Estimated by a model fitted to DFT

## GeO2, interstitial C atoms carrying total charge +2, rutile
ML-predicted r2SCAN results
hopping barrier for long-range diffusion: 1.54 eV

## silicon, interstitial Cr adjacent to one P atom in place of a host Si atom
ML-HSE06 results
stabilization energy of the pair in P_Si(+1) + Cr_i(+1) → P_Si–Cr_i(+2): -0.44 eV

## 4H-SiC in P63mc, P on C's site next to Se on Si's site
surrogate HSE06 results
remark: shallow levels aren't counted
transition level below conduction band (+3/+2): 2.07 eV

## wurtzite AlN, Al in place of one N atom next to substitutional Hf on the Al sublattice
estimated HSE06 results
binding energy (attraction positive) for Al_N(0) + Hf_Al(+1) → Al_N–Hf_Al(+1): 0.79 eV

## bixbyite In2O3, Re_In-F_i complex
ML-predicted HSE06 results
reaction energy gain for Re_In(+2) + F_i(-1) → Re_In–F_i(+1): 0.89 eV

## TiC in Fm-3m, C-site Cd with an adjacent C vacancy, rock-salt
ML-r2SCAN results
migration energy: 4.7 eV

## litharge-type SnO, Y occupying one Sn site paired with a single N interstitial at nearest-neighbour distance
ML-predicted HSE06 results
neutral complex dissociation energy: 1.34 eV

## monoclinic ZrO2, O vacancy immediately neighbouring an extra N atom between lattice sites
ML-HSE06 results
equilibrium binding energy at mid-gap: 2.09 eV

## zircon-type ZrSiO4, In on Si's site next to W on Zr's site
surrogate HSE06 results
defect-pair binding energy for In_Si(-1) + W_Zr(-2) → In_Si–W_Zr(-3): -0.3 eV

## HfZrO4 in Pc, Cd on the Hf sublattice paired with substitutional Al on the Hf site at nearest-neighbour distance, an ordered alloy
ML-estimated HSE06 results
binding energy for E_F pinned at the host's own trapped hole's level: 0.97 eV

## wurtzite BeO, interstitial W in the 0 charge state
ML-HSE06 results
migration barrier: 1.84 eV

## zincblende SiGe, P substituting for Si paired with vanadium substituting for Si, alloy with ordered site occupancy
ML-estimated hybrid DFT (HSE06) results
remark: shallow levels aren't counted
ε(+/0) − Ev: 0.33 eV